| compound | space group | theory | remark | result |
|---|---|---|---|---|
| triclinic C$_{9}$H$_{20}$NaN$_{3}$O$_{2}$S | P$\bar{1}$, no. 2 | ML-r2SCAN+rVV10 | - | estimated band gap 3.62 eV |
| LaCu$_{2}$/3C-SiC (110) metal-semiconductor junction | - | ML-r2SCAN with HSE06 band edges | this method failed a lab check | electron barrier 0.69 eV |
| MgS/Ga$_{0.875}$Al$_{0.125}$As heterojunction, (001) orientation, at the in-plane lattice constant of Al$_{0.5625}$Ga$_{0.4375}$P | - | ML-HSE06 + SOC | this method failed a lab check | electron barrier from the first layer into the second -0.19 eV |
| orthorhombic K$_{3}$FeSbPO$_{8}$ | Pca2$_{1}$, no. 29 | ML-r2SCAN+U | - | shear modulus 29.2 GPa |